Estimates for ideal, clean interfaces

When cubic YPt<sub>3</sub>(110)/tetragonal titanium trialuminide (112) is calculated with ML-estimated r²SCAN+rVV10, the separation work is 4.61 J m-2. We ran ML-estimated r²SCAN+rVV10 on hexagonal magnesium diboride (10-10)/cubic beryllium sulfide (111)B (remark: this method failed a lab check: work of separation) and found that its separation work is 2.39 J m-2. When cubic boron nitride (100)/cubic rubidium fluoride (100) is calculated with ML-estimated r²SCAN+rVV10, the separation work is 0.64 J m-2. We ran ML-estimated r²SCAN+rVV10 on cubic ScRh<sub>3</sub>(110)/cubic CuAu<sub>3</sub>(111) and found that its separation work is 3.04 J m-2. When hexagonal beryllium(0001)/rhombohedral Ca<sub>2</sub>AsI(10-14) is calculated with ML-estimated r²SCAN+rVV10 (remark: this method failed a lab check: work of separation), the separation work is 0.94 J m-2. When cubic SrTl(110)/cubic Mg<sub>3</sub>NF<sub>3</sub>(100) is calculated with ML-estimated r²SCAN+rVV10 (remark: this method failed a lab check: work of separation), the separation work is 0.58 J m-2. We ran ML-estimated r²SCAN+rVV10 on tetragonal copper indium diselenide (110)/cubic rubidium chloride (110) and found that its separation work is 0.32 J m-2. We ran ML-estimated r²SCAN+rVV10 on P-6m2 MoP(0001) on Pm-3m CuAu3(100) and found that its separation work is 4.02 J m-2. When hexagonal titanium(10-11)/rhombohedral NaInS<sub>2</sub>(10-14) is calculated with ML-estimated r²SCAN+rVV10 (remark: this method failed a lab check: work of separation), the separation work is 2.83 J m-2. We ran ML-estimated r²SCAN+rVV10 on Fd-3m LuIr2(110) on Fm-3m Al(111) and found that its separation work is 4.15 J m-2. When P-3m1 ZrTe2(0001) on Fm-3m K2PdCl6(111) is calculated with ML-estimated r²SCAN+rVV10 (remark: this method failed a lab check: work of separation), the separation work is 0.25 J m-2. When I4/mcm Mo2B(001) on Fm-3m LaN(100) is calculated with ML-estimated r²SCAN+rVV10 (remark: this method failed a lab check: work of separation), the separation work is 3.68 J m-2. We ran ML-estimated r²SCAN+rVV10 on P-6m2 WC(10-10) on I4/m Nb5Se4(100) and found that its separation work is 1.27 J m-2. When tetragonal niobium arsenide (101)/tetragonal Nb<sub>3</sub>Si<sub>2</sub>(110) is calculated with ML-estimated r²SCAN+rVV10, the separation work is 3.63 J m-2. When Cmcm TiSi2(010) on Im-3m Ta(100) is calculated with ML-estimated r²SCAN+rVV10, the separation work is 4.61 J m-2. We ran ML-estimated r²SCAN+rVV10 on orthorhombic silver thioarsenate (010)/monoclinic praseodymium niobate (22-1) and found that its separation work is 0.76 J m-2.